Estimates from a network trained on simulations for real and hypothetical materials (not first-principles results)

[ML-r2SCAN+rVV10] ML WSi2N4 on a Td-MoTe2 electrode: rigid work of separation = 0.27 J m-2